Rough figures, taken from calculations and perturbed at random

formula; case; method; binding energy associated with Zr_Hf(0) + H_i(-1) → Zr_Hf–H_i(-1) [eV]
baddeleyite-type HfO2; Zr replacing a Hf atom paired with a H interstitial; approximate HSE06; 0.55